Throughout this document, values are a machine-learned model's estimates of what the named functional would produce, not calculations or measurements. Some random noise has been added.

Method: surrogate hybrid DFT (HSE06); property: binding energy (positive means attraction) for neutral defects; structure: the (Br_O + Mnᵢ) complex in α-quartz GeO₂; value: about -0.5 eV.
Turning to a defect pair of the oxygen interstitial and the palladium interstitial (Oᵢ–Pdᵢ) in zinc-blende cadmium telluride, the surrogate hybrid DFT (HSE06) binding energy E_b for neutral pair from neutral constituents (positive if bound) amounts to about 0.9 eV.
With exchange and correlation described by surrogate hybrid DFT (HSE06), the E_bind for neutral defects (> 0 is attractive) for Clᵢ–Hfᵢ in molybdenite (MoS₂) (P6₃/mmc) is about 2.3 eV.
[surrogate hybrid DFT (HSE06)] The binding energy (energy released when two neutral defects form a neutral pair) for ML MoS₂ containing the silicon-on-S substitution and the titanium adatom as nearest neighbours is about 2.3 eV.
Applied to Mo on Ga's site next to interstitial Li in zinc-blende GaP (F-43m), surrogate hybrid DFT (HSE06) gives the binding energy (positive if they attract) (between neutral defects) as about 0.45 eV.
The surrogate hybrid DFT (HSE06) number for the pairing energy (energy cost of separating the pair) for neutral pair from neutral constituents of the complex formed by a cobalt interstitial defect and a nitrogen substitutional on oxygen in C-type yttrium oxide is about 4.5 eV.
If you need the complex binding energy for neutral pair from neutral constituents (positive if bound) for the Nb-Nb pair (Nb_i–Nb_i) in 3C-carborundum, surrogate hybrid DFT (HSE06) gives 3.02 eV.
